Al2Fe2Co3Ni2Pt5 (space group C2/m) / ML-r²SCAN / plasma frequency: 4.63 eV
crystalline Zr3NiN4 in contact with a-HfO2, with 4.5 interfacial O atoms per nm² / ML-r²SCAN (remark: a learned potential made the glass; this method failed a lab check) / effective work function: 4.46 eV
Ba6P2S3 (space group Fdd2) / ML-r²SCAN / mean electron mass: 0.61 electron masses
TaNi3 (space group Pm-3m), (221) surface / an ML model of the study of adsorption in HSE06 (starting from r2SCAN's structures) / adsorption energy of H by HSE06: -0.87 eV
CdTe (space group R3m), at 300 kelvin / ML-r2SCAN+rVV10 / isotopically pure lattice thermal conductivity: 4.0 W/(m K)
CsP7(1 1 0) (space group Pbcm) / ML-r2SCAN+rVV10 / surface energy: 0.22 J/m²
hexagonal TmMnO3 (space group P63cm) / ML-r2SCAN+U (remark: without LO-TO splitting) / top optical phonon: 717 cm⁻¹
La2Ir3Ge (space group R-3m) / ML-r²SCAN / plasma frequency: 4.47 eV
ordered Sc5GaSe0.5S3.5(1 0 -3) (space group Pm) / ML-GGA-PBEsol / surface energy: 0.80 J/m²
amorphous TiO2–ZrO2 (63 mol% TiO2, 37 mol% ZrO2) / ML-r2SCAN with HSE06's shift (remark: a learned potential made the glass; this method failed a lab check) / predicted Tauc gap: 4.14 eV
amorphous Ge9As7Te77Se7 (at.%) / ML-r2SCAN+rVV10 (remark: a learned potential made the glass) / Young's modulus: 18.7 GPa
La2PtLi(11-20) (space group R3m) / ML-RPBE / adsorption energy of N by RPBE: -1.85 eV